Learned estimates of DFT results for materials that may not exist (not simulated directly)

Within ML-r2SCAN, Y₄SiPGe₂ (P6̄, #174) is found to have a single-crystal elastic constant C12 of 45 GPa.
RbV₂SbS₈ (Pnma, #62) was studied in ML-r²SCAN shifted to the HSE06 gap, where its refractive index in the long-wavelength limit equals 2.8.
LaTa7O19 (P-6c2) was studied in ML-r2SCAN, where its estimated change in band gap per unit volumetric strain equals -3.6 eV.
Na₂La₂Pt₃ (I4/mmm, #139) was studied in ML-r²SCAN+rVV10, where its density equals 8.8 g/cc.
Within ML-r²SCAN+rVV10, TiNb₂C₂ (C2/c, #15) is found to have a magnetic moment of 0.00 Bohr magnetons per atom.
Within ML-HSE06, Li_{Mg} in magnesium metaphosphate (MgP₂O₆) (C2/c, #15) (remark: further charges may be stable) is found to have an Ec − ε(-/0) of 6.3 eV.
Within ML-r2SCAN, BaAgInZn₂ (I4̄m2, #119) is found to have a reflectance at 550 nm of 64 %.
FeGeF₇ (P2/c, #13) was studied in ML-r²SCAN+U, where its single-crystal elastic constant C13 equals 30 GPa.